Estimates, from a fitted model

For each compound: ML-estimated average atomic volume [Å³ per atom]; ML-estimated thermal conductivity [W/(m K)]
Cs<sub>2</sub>CoAs<sub>2</sub>, 32.6 1.1
AgK<sub>3</sub>O<sub>8</sub>Se<sub>2</sub>, 16.19 1.1
CdCl<sub>4</sub>Na<sub>2</sub>, 24.5 1.2
BH<sub>4</sub>Eu<sub>3</sub>O<sub>2</sub>Cl<sub>3</sub>, 16.20 1.8
Ba<sub>12</sub>Sr<sub>4</sub>Bi<sub>2</sub>O<sub>19</sub>, 19.93 0.79
AsSBr<sub>2</sub>Cl<sub>6</sub>, 29.4 0.8
NiTmCo<sub>3</sub>B, 12.17 23
PbSn(SO4)2, 13.78 1.7
Sr<sub>2</sub>Co<sub>2</sub>Ni(SO)<sub>2</sub>, 15.71 2.3
Ho<sub>3</sub>Al<sub>5</sub>O<sub>12</sub>, 10.75 9
Cd0.15Cu0.85SeO3, 13.47 1.9
CeZrAs (#189), 23.9 3.3
SmRu<sub>2</sub>Si<sub>2</sub>C, 15.07 12
MoPd<sub>8</sub>, 14.65 26
Ta2Ag3PS11, 22.2 0.9
Cs<sub>2</sub>CaOs(CN)<sub>6</sub>, 19.91 1.6
Ag<sub>2</sub>Sr<sub>4</sub>Pt<sub>8</sub>O<sub>21</sub>, 12.79 3.1
SrTeMoO<sub>5</sub>F<sub>2</sub> (#14), 14.64 1.1
DyBi2, 29.1 14
YGa2Pt5, 15.97 21
NiTl<sub>2</sub>C<sub>4</sub>Ge<sub>3.2</sub>N<sub>0.8</sub>, 17.57 7.9
Zn2Er3Sb3O14, 12.00 2.3
Al<sub>4</sub>Pd<sub>5</sub>Pt, 14.21 31
CuC<sub>3</sub>Cl<sub>2</sub>, 17.34 2.2